compound	space group	theory	localised surface plasmon Q factor (−ε1/ε2) for 633 nm light
ScIrAu	Pm	ML-DFT-r2SCAN	0.0
Mg3Pd4	Cmcm	ML-DFT-r2SCAN	0.7
La12SnSi6	Im-3	ML-DFT-r2SCAN	0.1
YMg16Al12	I-43m	ML-DFT-r2SCAN	1.1
NiIr3C3	R-3	ML-DFT-r2SCAN	0.1
ScTa5C6	C2/m	ML-DFT-r2SCAN	0.4
Sr2Y2Al3Co8Sn	P-3m1	ML-DFT-r2SCAN	0.1
NiHg2In4Cr2	C2/m	ML-DFT-r2SCAN	0.3
TaHf6Ge	R-3m	ML-DFT-r2SCAN	0.1
YNi2Ga3	P6/mmm	ML-DFT-r2SCAN	0.0
YLuMg6	P4/mmm	ML-DFT-r2SCAN	0.4
Ti2MoCu	P4/mmm	ML-DFT-r2SCAN	0.0